- Ba<sub>2</sub>Au<sub>17</sub> [P-43m]: ML-r²SCAN vibrational free energy (1000 K) -596 meV/atom
- RbMnF4 [C2/c]: ML-r2SCAN+U vibrational free energy (1000 K) -331 meV/atom
- Ca<sub>2</sub>Zr<sub>5</sub>CrO<sub>15</sub> [P-1]: ML-r²SCAN vibrational free energy (1000 K) -213 meV/atom
- YSc<sub>5</sub>Se<sub>6</sub> [R32]: ML-r2SCAN+rVV10 vibrational free energy (1000 K) -402 meV/atom
- Al3In9P4N8 [P-43m]: ML-r²SCAN vibrational free energy (1000 K) -253 meV/atom
- Na2MoS3 [P63/mmc]: ML-r²SCAN vibrational free energy (1000 K) -329 meV/atom
- Mg2TeS [R3m]: ML-r2SCAN+rVV10 vibrational free energy (1000 K) -369 meV/atom
- CuIn<sub>2</sub>F<sub>12</sub> [C2/m]: ML-r2SCAN+rVV10 vibrational free energy (1000 K) -297 meV/atom
- RuTa<sub>2</sub>H<sub>7</sub>F [Cmmm]: ML-r²SCAN vibrational free energy (1000 K) -36 meV/atom
- O6 Ru1 Sc1 Sr2 [P2_1/c]: ML-r²SCAN vibrational free energy (1000 K) -246 meV/atom
- NbNiZn<sub>2</sub> [Pnma]: ML-r²SCAN vibrational free energy (1000 K) -379 meV/atom
- Sr<sub>2</sub>Zr<sub>6</sub>BBr<sub>17</sub> [I4/m]: ML-r2SCAN+rVV10 vibrational free energy (1000 K) -457 meV/atom
- Ba(AsF<sub>6</sub>)F [Imma]: ML-r²SCAN vibrational free energy (1000 K) -297 meV/atom
- Cs<sub>4</sub>Mg<sub>5</sub>Fe<sub>2</sub>C<sub>12</sub>N<sub>14</sub> [I-42m]: ML-r²SCAN vibrational free energy (1000 K) -216 meV/atom
- RbRh<sub>2</sub>F<sub>6</sub> [Fd-3m]: ML-r²SCAN vibrational free energy (1000 K) -311 meV/atom
- Sc<sub>2</sub>Ru [I4/mmm]: ML-r²SCAN vibrational free energy (1000 K) -366 meV/atom
- lanarkite-type dilead molybdate: ML-r²SCAN vibrational free energy (1000 K) -336 meV/atom
- LiC2 [Pa-3]: ML-r²SCAN vibrational free energy (1000 K) -111 meV/atom
- Np<sub>3</sub>TaTe<sub>2</sub>O<sub>8</sub> [Cc]: ML-r2SCAN+U vibrational free energy (1000 K) -302 meV/atom
- CrV<sub>4</sub>Se<sub>8</sub> [P6<sub>3</sub>/mmc]: ML-r²SCAN vibrational free energy (1000 K) -355 meV/atom
- CuVIn2O4 [P-6m2]: ML-r²SCAN vibrational free energy (1000 K) -276 meV/atom
- Na<sub>5</sub>Er<sub>4</sub>Si<sub>4</sub>O<sub>16</sub>F [I-4]: ML-r²SCAN vibrational free energy (1000 K) -210 meV/atom
- AlCd<sub>4</sub>In<sub>7</sub>Se<sub>8</sub>S<sub>8</sub> [Cm]: ML-r2SCAN+rVV10 vibrational free energy (1000 K) -430 meV/atom
- ordered CdTe<sub>0.5</sub>Se<sub>0.5</sub> [P2<sub>1</sub>/c]: ML-r2SCAN+rVV10 vibrational free energy (1000 K) -531 meV/atom